These calculated values have been blurred a little, so none is exact.

Property: segregation energy from the bulk; system: Ga substituting for Si in atomic plane 2 of the interface between amorphous Ti₀.₅₀(Si,Ge)0.50 and Si₀.₅Ge₀.₅ (site 2, coordinated by 2 Ge and 2 Si, sample 3); approximate HSE06 (Ansatz, unrelaxed) value: about -0.57 eV.
Checked the approximate HSE06 + spin-orbit coupling segregation energy from the bulk for substitutional Sn on Si site 3 (7 Ti and 3 Si neighbors) in the film of the amorphous Ti₀.₅₀Si₀.₅₀/Si contact (sample 14) and got 0.37 eV.
What does approximate r²SCAN (VASP, relaxed) give for the segregation energy from the bulk of the B-on-Ge defect in atomic layer 5 (site 3, next to 1 Ge and 3 Si atoms) of the Si₀.₅Ge₀.₅/amorphous Ti₀.₃₃(Si,Ge)0.67 junction, sample 4? about -0.08 eV.
Based on approximate r²SCAN (VASP, relaxed), the segregation energy from the bulk for Ga for Si in plane 1 (site 1, with 2 Ge and 2 Si as neighbours) at a contact of amorphous Ti0.50(Si,Ge)0.50 on Si0.5Ge0.5, sample 11 is estimated at about -0.70 eV.
Using approximate r²SCAN (VASP, unrelaxed, k points: 2, spin orbit: False), we find that the segregation energy from the bulk for In_Si at the a-Ti₀.₃₃Si₀.₆₇/Si contact (plane 2, site 2, 4 Si neighbours, sample 4) is about -0.51 eV.
For Se for Si in plane 3 (site 1, with 4 Si as neighbours) at a contact of amorphous Ti0.50Si0.50 on Si, wide sample 1, the approximate r²SCAN (VASP, relaxed) segregation energy from the bulk is -0.03 eV.
Here the segregation energy from the bulk for As substituting for Si in atomic plane 1 of the interface between amorphous Ti₀.₅₀(Si,Ge)0.50 and Si₀.₅Ge₀.₅ (site 2, coordinated by 2 Ge and 2 Si, sample 11) is given by approximate HSE06 + spin-orbit coupling as about -0.9 eV.
What does approximate r²SCAN (VASP, relaxed) give for the segregation energy from the bulk of P for Ge in plane 2 (site 1, with 4 Ge as neighbours) at a contact of amorphous Ni0.50Ge0.50 on Ge, sample 3? -0.7 eV.
For Ga_Si at the a-Ti₀.₅₀(Si,Ge)0.50/Si₀.₅Ge₀.₅ interface (sample 3, plane 2, site 1, coordinated by 4 Si), the approximate r²SCAN (VASP, relaxed) segregation energy from the bulk is -0.2 eV.
Modelling In in a void on the film side of the a-Ti₀.₅₀Si₀.₅₀/Si interface (sample 25, site 1, coordinated by 1 Ti and 8 Si) with approximate r²SCAN (VASP, relaxed, spin orbit: False), one finds that the segregation energy from the bulk is -1.0 eV.
This section concerns As for Ge in the film (site 3, with 1 Ti and 3 Si as neighbours) at a contact of amorphous Ti0.50(Si,Ge)0.50 on Si0.5Ge0.5, sample 7, whose segregation energy from the bulk in approximate r²SCAN (VASP, unrelaxed) is about -1.0 eV.
For B substituting for Si in atomic plane 3 of the interface between amorphous Ti₀.₅₀(Si,Ge)0.50 and Si₀.₅Ge₀.₅ (site 1, coordinated by 2 Ge and 2 Si, sample 1), the segregation energy from the bulk expected from approximate r²SCAN (VASP, relaxed) is -0.1 eV.
The approximate r²SCAN (VASP, unrelaxed, k points: 2) prediction for the segregation energy from the bulk of As_i in the a-Ti₀.₅₀(Si,Ge)0.50 layer of a contact to Si₀.₅Ge₀.₅ (site 3, coordination 3 Ti + 2 Ge + 2 Si, sample 17) is about 0.25 eV.
Question: For In_Si at the a-Ti₀.₃₃Si₀.₆₇/Si contact (plane 2, site 2, 4 Si neighbours, sample 4), what is the segregation energy from the bulk in approximate r²SCAN (Ansatz, unrelaxed)? Answer: -0.16 eV.
Using approximate r²SCAN (VASP, unrelaxed, k points: 4), we find that the segregation energy from the bulk for substitutional Ga on Si site 5 (6 Ti and 3 Si neighbors) in the film of the amorphous Ti₀.₅₀Si₀.₅₀/Si contact (sample 2) is about -0.28 eV.
